Approximate values from a learned model (not calculations).

The (201) surface of W3Ge2 (space group P4/mbm) was studied in ML-GGA-PBEsol, where its surface energy per unit area equals 1.52 J m⁻².